Estimated by a model fitted to DFT

{"compound": "HfO2", "space_group": "Pca21", "system": "W migration by the interstitial mechanism, polar orthorhombic, charge +4", "method": "ML-r2SCAN", "activation energy for migration [eV]": 2.82}
{"compound": "beta-Si3N4", "space_group": "P63/m", "system": "Sc on Si's site next to Zr on Si's site", "method": "ML-HSE06", "binding energy of the complex formed via Sc_Si(-1) + Zr_Si(0) → Sc_Si–Zr_Si(-1) [eV]": -0.02}
{"compound": "4H-SiC", "system": "complex of Ag replacing a Si atom and a missing C atom", "method": "ML-predicted HSE06", "remark": "shallow levels aren't counted", "energy of the -2/-3 transition above the valence band top [eV]": 3.14}
{"compound": "corundum (Al2O3)", "system": "copper interstitial paired with a hydrogen atom at an interstitial site", "method": "ML-predicted HSE06", "pair binding energy (Cu_i(+1) + H_i(+1) → Cu_i–H_i(+2)) [eV]": 0.04}
{"compound": "zinc-blende GaAs", "space_group": "F-43m", "system": "Zn substituting for Ga as a nearest neighbour of Zr at a site normally held by Ga", "method": "ML-estimated HSE06", "binding energy in the neutral charge state [eV]": 1.67}
{"compound": "bixbyite Sc2O3", "system": "Mn atom at an interstitial site beside a vacant O site", "method": "ML-estimated HSE06", "remark": "shallow levels aren't counted", "+3/+2 level relative to the VBM [eV]": 2.98}
{"compound": "2H-AlN", "system": "Re_Al-Cr_i pair", "method": "ML-HSE06", "binding energy of the +1 complex [eV]": 1.12}
{"compound": "Si-I", "system": "O_Si-Ni_i complex", "method": "surrogate HSE06", "pair binding energy at total charge -1 [eV]": 0.99}
{"compound": "InP", "space_group": "F-43m", "system": "interstitial Bi diffusion, zinc-blende, charge +3", "method": "ML-estimated r2SCAN", "rate-limiting migration barrier [eV]": 1.46}
{"compound": "TiO2", "space_group": "I41/amd", "system": "migration of interstitial P, anatase, charge +3", "method": "ML-r2SCAN", "rate-limiting migration barrier [eV]": 1.83}
{"compound": "β-Ga2O3", "space_group": "C2/m", "system": "Mo at a site normally held by Ga as a nearest neighbour of a single La atom replacing Ga", "method": "surrogate HSE06", "remark": "shallow levels aren't counted", "transition level below conduction band (+2/+1) [eV]": 2.14}
{"compound": "monoclinic ZrO2", "system": "nearest-neighbour configuration of S at a site normally held by O and the V_Zr defect", "method": "surrogate HSE06", "remark": "shallow levels aren't counted", "ε(+4/+2) − E_V [eV]": 1.87}
{"compound": "sinoite (Si2N2O)", "system": "Cl at a site normally held by O and S substituting for N side by side", "method": "ML-estimated HSE06", "binding energy (positive if they attract) (Cl_O(+1) + S_N(+1) → Cl_O–S_N(+2)) [eV]": -0.52}
{"compound": "rutile GeO2", "system": "nearest-neighbor pair of interstitial lithium and an aluminum atom occupying a germanium site", "method": "ML-predicted HSE06", "binding energy of the pair in charge state 0 [eV]": 0.52}
{"compound": "Hf0.5Zr0.5O2 in hafnia's polar orthorhombic form, with Hf and Zr in alternate (001) planes", "system": "interstitial Cr directly beside the V_O defect", "method": "ML-estimated HSE06", "pair binding energy for a Fermi level at the conduction band's bottom [eV]": 0.87}
{"compound": "wurtzite GaN", "system": "H_i-Ni_i complex", "method": "surrogate HSE06", "binding energy (positive if they attract) (H_i(+1) + Ni_i(+1) → H_i–Ni_i(+2)) [eV]": -0.34}
{"compound": "HfSiO4", "space_group": "I41/amd", "system": "Ga on Hf's site next to a vacancy of O", "method": "ML-predicted HSE06", "remark": "shallow levels aren't counted", "+1/-1 level, VBM-referenced [eV]": 3.65}
{"compound": "diamond", "system": "Al_C substitutional defect adjacent to the Cl interstitial", "method": "estimated HSE06", "remark": "shallow levels aren't counted", "-1/-2 ionization level above the VBM [eV]": 4.99}
{"compound": "ZrSiO4", "space_group": "I41/amd", "system": "manganese at a zirconium site next to a carbon atom at an interstitial site", "method": "ML-estimated HSE06", "binding energy (positive if they attract) (Mn_Zr(-2) + C_i(0) → Mn_Zr–C_i(-2)) [eV]": 1.17}
{"compound": "wurtzite ZnO", "system": "Mo on Zn's site next to S on O's site", "method": "surrogate HSE06", "remark": "shallow levels aren't counted", "E(+3/+2) − E_VBM [eV]": 0.83}
{"compound": "bixbyite In2O3", "system": "interstitial C immediately neighbouring Zr occupying one In site", "method": "ML-estimated HSE06", "neutral complex dissociation energy [eV]": 0.33}
{"compound": "BN", "space_group": "F-43m", "system": "first-neighbour pair formed by a single Zn atom replacing B and the Cu_i defect", "method": "ML-HSE06", "remark": "shallow levels aren't counted", "+1/0 level relative to the VBM [eV]": 2.06}
{"compound": "2H-WSe2", "system": "nearest-neighbor pair of P on the Se site and Mg on the W site", "method": "ML-estimated HSE06", "remark": "shallow levels aren't counted", "energy of the -2/-3 transition above the valence band top [eV]": 1.33}
{"compound": "α-quartz SiO2", "system": "nearest-neighbour pair of Ba on the Si sublattice and the Fe interstitial", "method": "ML-predicted HSE06", "remark": "shallow levels aren't counted", "ε(0/-1) − E_V [eV]": 3.13}